Estimated by a model fitted to DFT

{"formula": "alpha-Al2O3", "case": "nearest-neighbor pair of a missing aluminum atom and substitutional tin on the aluminum sublattice", "xc": "ML-predicted HSE06", "remark": "shallow levels aren't counted", "-1/-2 level, VBM-referenced [eV]": 1.6}
{"formula": "ferroelectric orthorhombic HfO2", "case": "Ag on Hf's site next to K on Hf's site", "xc": "ML-predicted HSE06", "remark": "shallow levels aren't counted", "ε(-1/-2) referenced to the valence band edge [eV]": 1.26}